Approximate values: calculated results with some random noise added.

If approximate PBE0 is used for a nitrogen–vacancy defect pair (N_O–V_O) in hafnium oxide (Pca21, #29) (remark: a level of N_O–v_O may be missing), the resulting pairing energy ((N_O–V_O)⁰ formed from N_O⁻ + V_O⁺, positive = bound) is 0.83 eV.
Within the approximate HSE06 hybrid DFT approximation, the Em along [1 -1 -1] for migration of the N_O–V_O pair in YAG (Ia-3d, #230, garnet, singly negative) (remark: At the highest saddle the closed shell isn't the lowest electronic state) takes the value 3.6 eV.
As for a titanium–hydrogen defect pair (Ti_Ga–H_i) in β-gallium oxide, the pairing energy (neutral pair from neutral constituents, positive = bound) with approximate HSE06 hybrid DFT comes out at 0.5 eV.
Property: hole injection barrier; system: Ta2B in contact with Ge(001) (remark: this method failed its lab check); approximate r2SCAN with HSE06 band edges value: -0.32 eV.
For a system consisting of an aluminum–hydrogen defect pair (Al_Si–H_i) in beta-silicon nitride, the approximate HSE06 hybrid DFT pairing energy (neutral pair from neutral constituents, positive = bound) is about 4.44 eV.
The approximate r2SCAN meta-GGA data give the free energy of grain boundary segregation for Re dissolved in Co at 450 K as -0.39 eV.
The approximate HSE06 hybrid DFT value of the interfacial segregation energy relative to bulk In0.5Al0.5As for Mg substituting for Al or In at the In0.5Al0.5As/InP(001) interface (1.43×10¹⁴/cm²) is about 0.06 eV.
If you need the ΔE_seg per defect for a Σ5(310) tungsten grain boundary with the atom at its most crowded site removed, approximate HSE06 (Ansatz, on a learned potential's structure, coarse mesh) gives -3.63 eV.
For C on N's site next to interstitial Ga in wurtzite GaN (P63mc), the pairing energy (neutral pair from neutral constituents, positive = bound) at the approximate HSE06 hybrid DFT level of theory is 3.6 eV.
The approximate r2SCAN+rVV10 with HSE06 band edges number for the band offset CBM(top layer) − CBM(bottom layer) of the 2D heterostructure PtSeS/PbI2 is about -0.5 eV.
Approximate r2SCAN meta-GGA puts the interfacial segregation energy relative to bulk GaSb for P_Sb at the InAs/GaSb(001) interface (0.66×10¹⁴/cm²) at about -0.16 eV.
If you need the band offset CBM(film) − CBM(substrate) for Fm-3m SrO(100) on F-43m ScNiSb(110), approximate r2SCAN+rVV10 with HSE06 band edges gives about 1.32 eV.
Note that the approximate HSE06+SOC band offset CBM(second layer) − CBM(first layer) for the Ga0.9375Al0.0625N/Al0.8125In0.1875N interface grown on GaN(10−10) is 0.19 eV.
Result for Sn in place of Al or Ga at the interface of Al0.5Ga0.5As on GaAs(001) (1.56×10¹⁴ per cm²), approximate HSE06 hybrid DFT level, partition energy E_part (in Al0.5Ga0.5As − in GaAs): about -0.1 eV.
This section concerns a hafnium–hafnium defect pair (Hf_Si–Hf_Si) in beta-silicon nitride (P63/m, #176), whose pairing energy ((Hf_Si–Hf_Si)⁰ formed from Hf_Si⁰ + Hf_Si⁰, positive = bound) in approximate HSE06 hybrid DFT is about 0.30 eV.
Within the approximate r2SCAN meta-GGA approximation, the transition level ε(-/3-) measured from the VBM for an oxygen-on-nitrogen antisite (O_N) in disilicon dinitride oxide (Cmc21, #36) (remark: some electrons of O_N(-3) may be the host's own) takes the value about 6.0 eV.
In this work, the transition level ε(-/2-) measured down from the CBM for a carbon atom occupying an oxygen lattice site (C_O) in o-hafnium oxide (Pca21, #29) at the approximate HSE06 hybrid DFT level is 3.29 eV.
Here the band offset CBM(film) − CBM(substrate) for P3121 GeO2(10-10) on P63/mmc CuAlO2(11-20) is given by approximate r2SCAN+rVV10 with HSE06 band edges as about -1.55 eV.
